Rough figures, taken from calculations and perturbed at random

| formula | symmetry | case | functional | remark | result |
|---|---|---|---|---|---|
| h-BN | P63/mmc | B on N's site next to interstitial H | approximate HSE06 | - | binding energy of the complex for Fermi level in the middle of the gap (positive = bound) 2.54 eV |
| monoclinic HfO2 | - | Mg–W defect pair (Mg(Hf)–W(Hf)) | approximate HSE06 | - | binding energy of the complex for Mg(Hf)^{2-} + W(Hf)^{-} ⇌ (Mg(Hf)–W(Hf))^{3-} (positive = bound) -0.3 eV |
| hafnon (HfSiO4) | - | Si–vacancy defect pair (Si(Hf)–v(Hf)) | approximate HSE06 | Si_Hf–v_Hf(-4) may not be converged; v_Hf(-4) may not be converged | binding energy of the complex for Fermi level in the middle of the gap (positive = bound) 3.22 eV |
| alpha-quartz SiO2 | P3_221 | Sn–F defect pair (Sn(Si)–F(i)) | approximate HSE06 | Sn_Si–F_i can rearrange into a lower defect; F_i can rearrange into a lower defect | binding energy of the complex for neutral defects (positive = bound) 1.15 eV |
| Hf1 O4 Zr1 | Pc | La–vacancy defect pair (La(Hf)–v(O)), modeled as an ordered alloy | approximate HSE06 | - | binding energy of the complex for La(Hf)^{-} + v(O)^{2-} ⇌ (La(Hf)–v(O))^{3-} (positive = bound) 0.64 eV |
| sapphire (Al2O3) | - | C–H defect pair (C(O)–H(i)) | approximate HSE06 | - | binding energy of the complex for neutral defects (positive = bound) 4.17 eV |
| rutile SnO2 | P42/mnm | Sb on Sn's site next to interstitial H | approximate HSE06 | - | binding energy of the complex for neutral defects (positive = bound) -0.87 eV |
| Ga1 N1 | - | Cd–Ga defect pair (Cd(Ga)–Ga(i)) | approximate HSE06 | - | binding energy of the complex for Cd(Ga)^{-} + Ga(i)^{3+} ⇌ (Cd(Ga)–Ga(i))^{2+} (positive = bound) 2.47 eV |